Surrogate-model predictions for possibly hypothetical materials (not calculations).

Task: estimate the ML-r²SCAN+rVV10 result for orthorhombic K8Ca9Mn3Se16 (space group No. 72).
Answer: energy of the lowest non-ferromagnetic order relative to the ferromagnetic state -60 meV per magnetic atom

Task: estimate the ML-r²SCAN result for Mg5Au3Mn (space group P63/mcm).
Answer: Fermi-level density of states g(E_F) in the presence of SOC 0.302 per eV per atom

Q: What does ML-r²SCAN shifted to the HSE06 gap give for orthorhombic SrLa2ThN4 (space group No. 42)?
A: The n (E ∥ c, λ = 589 nm) is 2.94.

Q: What does ML-r²SCAN+U give for monoclinic Hf7Ni4GeO20 (space group No. 12) (at 300 K)?
A: The phonon frequency below which 90% of the heat is carried is 155 cm^-1.

Task: estimate the ML-revTPSS result for orthorhombic Cu2IrO5 (space group No. 65).
Answer: absolute spin polarisation at the Fermi level 1.1 %

Q: What does ML-r²SCAN give for monoclinic MgMnTe3O12 (space group No. 3)?
A: The max. atomic moment is 2.43 μ_B.

Q: What does ML-r²SCAN+rVV10 with HSE06 band edges give for ε-GaSe(0001) on an AgAlSe2(110) substrate?
A: The conduction band discontinuity ΔE_c (positive if higher in GaSe) is 0.31 eV.

Q: What does ML-r²SCAN give for ScIn3B4O12 (space group P4/mmm)?
A: The estimated V(∂E_g^dir/∂V) is -8.84 eV.